Estimates for ideal, clean interfaces

AuSn₄(010)/copper indium sulfide (110) | estimated r²SCAN+rVV10 (remark: this method failed a lab check: work of separation) | work of separation 0.65 J/m²
interface between cerium(001) and CrB-structured vanadium monoboride (101) | estimated r²SCAN+rVV10 (remark: this method has passed no lab check, and failed one on pairs that react) | work of separation 3.46 J/m²
discandium carbide (011̄1)/Ni₅Ge₃(100) | estimated r²SCAN+rVV10 | work of separation 3.37 J/m²
nickel germanide (101)/sodium sulfide (111) | estimated r²SCAN+rVV10 (remark: this method failed a lab check: work of separation) | work of separation 0.54 J/m²